Estimated by a model fitted to DFT

Crystal; Method; Remark; Ideal work of separation [J m⁻²]
hexagonal Cr2AlC(10-10) with a hexagonal HfB2(10-11) overlayer; estimated r2SCAN+rVV10; -; 2.4
I4/mcm CuAl2(101) on P21/c Ba2Bi2O5(100); estimated r2SCAN+rVV10; this method failed a lab check: work of separation; 1.3
rhombohedral Al2O3(01-12) with an orthorhombic FeB(001) overlayer; estimated r2SCAN+rVV10; this method failed a lab check: work of separation; 1.09
hexagonal Nb3S4(10-10) with a tetragonal Sn(100) overlayer; estimated r2SCAN+rVV10; -; 1.46